Compound; Space group; System; Functional; Remark; Result
potassium barium lanthanum fluoride KBaLaF6; P-6, no. 174; -; ML-r2SCAN meta-GGA; -; hole eff. mass 10 mₑ
Cu2CdSiTeSe3; Cm, no. 8; -; ML-HSE06 hybrid DFT; -; electronic part of the relative permittivity (εel) 7.7
ordered K1.25Na3.75SiHO5; C2/m, no. 12; -; ML-r2SCAN meta-GGA; -; hole eff. mass 19 mₑ
Cu2Pt2Zr3Se8; C2/m; -; ML-r2SCAN meta-GGA; -; formation energy from the elements -1.0 eV per atom
La4PtAsS2; P2/m; -; ML-r²SCAN+rVV10; -; formation energy from the elements -1.9 eV per atom
ZnSSe (Se content 25%)/GaAsP (P content 37.5%) heterostructure, strained to GaAs (001); -; -; ML-HSE06+SOC; this method failed a lab check; electron barrier from ZnS0.75Se0.25 into GaAs0.625P0.375 0.1 eV
AuSn4(110)/MgB7(010) Schottky contact; -; -; ML-r²SCAN+rVV10 with HSE06 band edges; this method failed a lab check; electron Schottky barrier 1.1 eV
I4/mmm Ba2SnO4(001) on R-3m Ba3V2O8(0001); -; -; ML-r²SCAN+rVV10; this method failed a lab check; work of separation per unit area 0.7 J/m2
nickel cobalt oxide NiCo2O4; Fd-3m, no. 227; -; ML-r²SCAN, quasi-harmonic to first order; -; αV/3 at 300 K (r2SCAN) 5 ×10⁻⁶ K⁻¹
Ge9H18B10; P-1, no. 2; -; ML-HSE06 hybrid DFT; -; estimated band-gap energy 3.1 eV
ordered TiCo2Ga0.5Al0.5; P4/mmm, no. 123; -; ML-r2SCAN meta-GGA; -; formation energy from the elements -0.5 eV per atom
C17H14S (010); P-1, no. 2; from the bulk band edges; ML-HSE06 hybrid DFT; -; ionization energy 5.0 eV
ZnInCr6 intermetallic; Pmm2, no. 25; -; ML-r2SCAN meta-GGA; -; estimated band-gap energy 0.0 eV
Y3Cu2Zn4 intermetallic; C2/m, no. 12; -; ML-HSE06 hybrid DFT; -; estimated band-gap energy 0.0 eV
Li2NiSn3O8; R-3m; -; ML-r²SCAN+U; -; formation energy from the elements -1.9 eV per atom
amorphous Sn0.49Zn0.37Bi0.14O1.56; -; -; ML-r²SCAN+rVV10; a learned potential made the glass; modulus of elasticity 102 GPa
LiI(110)/Pb2O3(10-1) interface; -; -; ML-r²SCAN+rVV10 with HSE06 band edges; -; hole barrier from LiI into Pb2O3 0.6 eV
ZnInAsTe; Pca2_1, no. 29; v(As) defect; ML-HSE06 hybrid DFT; further charges may be stable; transition level ε(+/0) measured from the VBM 0.8 eV
Pt2AgAu; P4mm; (103) surface; ML-r2SCAN meta-GGA; -; WF 5.2 eV
Immm Ti3B4(001) on C2/m Lu2Si2O7(110); -; -; ML-r²SCAN+rVV10; this method failed a lab check; work of separation per unit area 1.5 J/m2
amorphous Sr23S64Ta13; -; -; ML-r²SCAN+rVV10; a learned potential made the glass; modulus of elasticity 33 GPa
SiSbH4I (100); Pbca, no. 61; -; ML-r2SCAN meta-GGA; -; ionization energy 6.1 eV
Mg3RuC4; Immm; neutral Mg vacancy, Mg-rich; ML-r2SCAN meta-GGA; -; formation enthalpy 1.7 eV
strontium tungsten oxide SrWO4; I4_1/a, no. 88; (101) surface plane, from the bulk band edges; ML-r2SCAN meta-GGA; -; ionization energy 6.1 eV
hafnium bromide HfBr4; P2/c, no. 13; -; ML-r²SCAN+rVV10; -; effective mass of electrons 2.7 mₑ
Ta(110)/cubic La2O3(110) Schottky contact; -; -; ML-r²SCAN+rVV10 with HSE06 band edges; this method failed a lab check; electron Schottky barrier 0.8 eV
GeV3OS4; P3, no. 143; Va(Ge)^0 defect, germanium chemical potential at its upper limit; ML-r2SCAN meta-GGA; -; formation enthalpy 0.5 eV
amorphous P5Te27Se68; -; -; ML-r²SCAN+rVV10; a learned potential made the glass; modulus of elasticity 15 GPa
GaP/GaAs0.9375Sb0.0625 on GaAs(001); -; -; ML-HSE06+SOC; this method failed a lab check; electron barrier from GaP into GaAs0.9375Sb0.0625 -0.1 eV
amorphous Ge0.21Te0.79; -; -; ML-r²SCAN+D3; a learned potential made the glass; E_form 0.1 eV per atom
Tl2MgPdF6; P63; -; ML-r2SCAN meta-GGA; -; effective mass of electrons 9 mₑ
vanadium osmium arsenide VOsAs; F-43m, no. 216; -; ML-r2SCAN meta-GGA; -; total (electronic + ionic) dielectric constant 42